# Learned estimates of DFT results for real and hypothetical materials

[ML-DFT-HSE06] S39Ge33Te15As13 glass (remark: a learned potential made the glass): predicted electronic band gap ignoring tail states = 1.9 eV